# Surrogate-model predictions for known or invented materials (not calculations)

Cmcm Pd3Te2(110) on Fm-3m Co2FeAl(100) by ML-r2SCAN+rVV10 => Φ(Pd$_3$Te$_2$) − Φ(Co$_2$FeAl) 0.75 eV
Pt4 Ru5 (space group I4/mmm) by ML-r2SCAN+rVV10 => magnetization 0.022 T
Mn1 Ni2 Te2 (space group P4/mbm) by ML-r2SCAN => figure of merit ρλ along the optimal transport axis 18.3 ×10⁻¹⁶ Ω m²
Au1 Ga1 Hf1 Zn1 (space group Pmmm) by ML-r2SCAN => cohesive energy 3.91 eV per atom